Values estimated by a neural network for possibly hypothetical materials (not first-principles results)

Calculations on the (01-12) surface of NaMg4P3 (R-3m) with ML-r2SCAN meta-GGA yield an ionization potential (IP) of 3.95 eV. With ML-r2SCAN meta-GGA, we obtain for the (100) triclinic PtZn₂Se₂ surface (P1, No. 1) an ionization potential (IP) of 5.21 eV. With ML-r2SCAN meta-GGA, we obtain for the (0001) rhombohedral W₃RhBiO₁₂ surface (R3̄, No. 148) an ionization potential (IP) of 6.15 eV. With ML-r2SCAN meta-GGA, we obtain for the (103) tetragonal ordered Rb₀.₆Li₀.₄F surface (I4/mmm, No. 139) an ionization potential (IP) of 5.83 eV. Calculations on the (001) stannite CdCu₂GeS₄ surface with ML-r²SCAN+rVV10 yield an ionization potential (IP) of 5.14 eV. With ML-r²SCAN+rVV10, we obtain for the (110) orthorhombic CdLaKS₃ surface (Cmcm, No. 63) an ionization potential (IP) of 5.02 eV. Calculations on the (001) monoclinic Os₂Na₄Br₃Cl₉ surface (P2, No. 3) with ML-r²SCAN+rVV10 yield an ionization potential (IP) of 6.17 eV. With ML-r²SCAN+rVV10, we obtain for the (101̄0) trigonal Th₂AcS₆ surface (P3̄, No. 147) an ionization potential (IP) of 5.64 eV. Calculations on the (100) monoclinic GaGe₂SO₃ surface (C2/c, No. 15) with ML-r2SCAN meta-GGA yield an ionization potential (IP) of 5.89 eV. With ML-r2SCAN meta-GGA, we obtain for the (100) surface of SiGe (C2/m) an ionization potential (IP) of 4.90 eV. With ML-r²SCAN+rVV10, we obtain for the (001) surface of AgBrF4 (P4/nmm) an ionization potential (IP) of 7.03 eV. Calculations on the (112̄0) rhombohedral ordered Mg₀.₅Cd₀.₅Te surface (R3m, No. 160) with ML-r2SCAN meta-GGA yield an ionization potential (IP) of 5.80 eV. Calculations on the (110) triclinic Te₁₆O₃₃ surface (P1, No. 1) with ML-r²SCAN+rVV10 yield an ionization potential (IP) of 6.21 eV. Calculations on the (201) monoclinic Ga₃₂CdBa₇O₅₆ surface (C2, No. 5) with ML-r2SCAN meta-GGA yield an ionization potential (IP) of 5.83 eV. With ML-r²SCAN+U, we obtain for the (111̄) monoclinic Rb₃Y₂As₃O₁₂ surface (C2, No. 5) an ionization potential (IP) of 5.41 eV. With ML-r2SCAN meta-GGA, we obtain for the (001) surface of CsAgThS3 (Cmcm) an ionization potential (IP) of 4.54 eV. With ML-r2SCAN meta-GGA, we obtain for the (001) triclinic Ta₂Sn₃Ca₂S₁₃ surface (P1̄, No. 2) an ionization potential (IP) of 6.65 eV. With ML-r²SCAN+rVV10, we obtain for the (012̄) triclinic Re₈Hg₃Se₁₆ surface (P1̄, No. 2) an ionization potential (IP) of 5.19 eV. Calculations on the (111) monoclinic Cu₂LaO₄ surface (C2/c, No. 15) with ML-r²SCAN+U+rVV10 yield an ionization potential (IP) of 4.85 eV. Calculations on the (100) tetragonal Ti₂CaBaO₆ surface (I4mm, No. 107) with ML-r2SCAN meta-GGA yield an ionization potential (IP) of 6.30 eV. Calculations on the (100) monoclinic Ni₉CrLi₃O₁₄ surface (C2, No. 5) with ML-r2SCAN meta-GGA yield an ionization potential (IP) of 4.85 eV. Calculations on the (100) surface of MgZnSe2 (Pna21) with ML-r²SCAN+rVV10 yield an ionization potential (IP) of 6.32 eV. With ML-r2SCAN meta-GGA, we obtain for the (010) orthorhombic Sn₂Ca₃O₇ surface (Cmcm, No. 63) an ionization potential (IP) of 5.07 eV. Calculations on the (110) monoclinic Re₃S₄F surface (C2/m, No. 12) with ML-r²SCAN+rVV10 yield an ionization potential (IP) of 6.18 eV.